Values estimated by a neural network (not simulated directly).

Cu2 O4 Zn1 (I41/amd, No. 141) by ML-hybrid DFT (HSE06) -> estimated VBM–CBM gap 2.2 eV
P3 Sm1 Zn3 (P63/mmc, No. 194) by ML-hybrid DFT (HSE06) (remark: 4f levels left out) -> estimated VBM–CBM gap 0.7 eV
film of Ir(001) on orthorhombic perovskite-type YAlO3(001) by ML-r2SCAN+rVV10 with HSE06 band edges -> n-type Schottky barrier height 4.0 eV
non-crystalline Si–In–Mg–O (19.3 at.% Si, 12.6 at.% In, 5.2 at.% Mg and 62.8 at.% O) by ML-r2SCAN+rVV10 (remark: a learned potential made the glass) -> ΔE_form -2.6 eV atom⁻¹
TiCu2Al on 3C-SiC(001) by ML-DFT (r2SCAN) -> interfacial energy per unit area (γ_int) 1.9 J/m2
amorphous SiO2/HfO2 gate stack with 75% La–25% Sr oxide dipole layer by ML-DFT (r2SCAN) (remark: a learned potential made the glass; this method failed a lab check; the HfO2 is largely crystalline) -> ΔV_T -0.82 V
amorphous Si91Al9 oxynitride with 38% N by ML-r2SCAN with HSE06's shift (remark: a learned potential made the glass; this method failed a lab check) -> estimated optical gap E_opt from Tauc extrapolation 5.4 eV
film of Co(0001) on rutile-type ZnF2(110) by ML-r2SCAN+rVV10 (remark: this method failed a lab check) -> work of separation W_sep 0.8 J/m2
Al3 N4 Y1 (Pmn21, No. 31), neutral N vacancy (V_{N}), at the N-rich extreme by ML-DFT (r2SCAN) -> energy of formation 4.4 eV
Cr4 Ga1 S12 Sb3 (P21/m, No. 11) by ML-hybrid DFT (HSE06) -> estimated VBM–CBM gap 1.5 eV
Bi1 Hg2 I2(111) surface (P21/c, No. 14), from the bulk band edges by ML-hybrid DFT (HSE06) -> IP 5.6 eV
PtSi(011) on a KAlF4(001) substrate by ML-r2SCAN+rVV10 with HSE06 band edges (remark: this method failed a lab check) -> n-type Schottky barrier height 5.5 eV
Rh(100) on an AlGaN2(100) [wurtzite (11-20)] substrate by ML-r2SCAN+rVV10 with HSE06 band edges (remark: this method failed a lab check) -> n-type Schottky barrier height 2.2 eV
Sb(0001) on SrF2(110) (fluorite structure) by ML-r2SCAN+rVV10 (remark: this method failed a lab check) -> work of separation W_sep 0.2 J/m2
B1 Sc5 Te4 (I4/m, No. 87) by ML-DFT (r2SCAN) -> shear modulus μ 41 GPa
Ge2 Ni2 Zr1(001) surface (I4/mmm, No. 139) by ML-DFT (r2SCAN) -> E_vac − E_F 3.5 eV
HfNi2Ga on InGaP2(001) by ML-DFT (r2SCAN) -> interfacial energy per unit area (γ_int) 0.3 J/m2
VPd2Au2 (I4/mmm), (103) surface by ML-DFT (r2SCAN) -> E_vac − E_F 4.7 eV
TiGe2 on GaAs(110) by ML-r2SCAN with HSE06 band edges (remark: this method failed a lab check) -> n-type Schottky barrier height 0.5 eV
F8 Pa1 Rb3(110) surface (I4/mmm, No. 139) by ML-r2SCAN+U -> IP 7.7 eV
crystalline Ti3Nb/a-Al2O3 stack by ML-DFT (r2SCAN) (remark: a learned potential made the glass; this method failed a lab check) -> effective work function 3.7 eV
C7 Rh2 V10(30-31) surface (P-6m2, No. 187) by ML-DFT-PBEsol -> E_vac − E_F 4.2 eV
non-crystalline Hf–Ba–Ge–Zr–O–N (19.5 at.% Hf, 12.7 at.% Ba, 4 at.% Ge, 3.6 at.% Zr, 47 at.% O and 13.2 at.% N) by ML-DFT (r2SCAN) (remark: a learned potential made the glass) -> static dielectric constant 17
Ag1 Au3 Ga1(10-3) surface (P21/m, No. 11) by ML-DFT-PBEsol -> surface energy 0.9 J/m2